La3Pt7Cu2 in R-3m by ML-r2SCAN → imaginary part of the interband dielectric function at 0.5 eV 67
Hf3Cu4Sb2 in P-62m by ML-r2SCAN → imaginary part of the interband dielectric function at 0.5 eV 35.8
Sc3In4Zn4 in Immm by ML-r2SCAN → imaginary part of the interband dielectric function at 0.5 eV 60
AgHg2GaSe2S2 in Pm by ML-r2SCAN+rVV10 → imaginary part of the interband dielectric function at 0.5 eV 2.07
La3Mg3PdPt2 in P-62m by ML-r2SCAN → imaginary part of the interband dielectric function at 0.5 eV 84
Zn3AuAl3Sn2 in P-62m by ML-r2SCAN → imaginary part of the interband dielectric function at 0.5 eV 92
Pd3GaHf in P21/m by ML-r2SCAN → imaginary part of the interband dielectric function at 0.5 eV 53
NbRu in Imma by ML-r2SCAN → imaginary part of the interband dielectric function at 0.5 eV 65